Estimated by a model fitted to DFT

ML-predicted r2SCAN+rVV10 run on cubic FeS2(100) deposited on orthorhombic CdP2(100) finished: interface separation energy = 1.05 J m-2
ML-predicted r2SCAN+rVV10 run on cubic Ra(110) deposited on rhombohedral LaAlO3(11-20) (remark: this method failed a lab check: work of separation) finished: interface separation energy = 0.89 J m-2
ML-predicted r2SCAN+rVV10 run on P-4m2 InGaAs2(100) [zincblende (110)] on Pnma LaYO3(001) finished: interface separation energy = 1.47 J m-2
ML-predicted r2SCAN+rVV10 run on orthorhombic ZrGe(001) deposited on hexagonal Cd(10-10) finished: interface separation energy = 1.63 J m-2
ML-predicted r2SCAN+rVV10 run on Pm-3m HoHg(110) on C2/c LuNbO4(010) (remark: this method failed a lab check: work of separation) finished: interface separation energy = 1.36 J m-2
ML-predicted r2SCAN+rVV10 run on tetragonal TiAl3(001) deposited on orthorhombic InPO4(011) (remark: this method failed a lab check: work of separation) finished: interface separation energy = 2.12 J m-2
ML-predicted r2SCAN+rVV10 run on cubic Nb3Sn(100) deposited on rhombohedral AgInO2(01-12) (remark: this method failed a lab check: work of separation) finished: interface separation energy = 2.93 J m-2
ML-predicted r2SCAN+rVV10 run on cubic Nb3Ge(100) deposited on cubic Co(100) finished: interface separation energy = 4.27 J m-2